Rough figures, taken from calculations and perturbed at random

With approximate HSE06, we obtain for the Be_Si-Ge_Si pair in 4H-SiC (space group P63mc) a ε(0/-1) − E_V of 0.65 eV.